Estimates for ideal, clean interfaces

[ML-predicted r²SCAN+rVV10] orthorhombic Cu2GeTe3(010) with a CrB-type TaB(001) overlayer: work of separation = 2.15 J m⁻²
[ML-predicted r²SCAN+rVV10] tetragonal Ga2AsP(100) [zincblende (110)] with an orthorhombic CaZrO3(010) overlayer: work of separation = 1.11 J m⁻²
[ML-predicted r²SCAN+rVV10] monoclinic LaTaO4(100) with a L12 CuAu3(110) overlayer (remark: this method failed a lab check: work of separation): work of separation = 1.08 J m⁻²
[ML-predicted r²SCAN+rVV10] hexagonal Cr2AlC(10-10) with a tetragonal SrGa4(103) overlayer: work of separation = 1.66 J m⁻²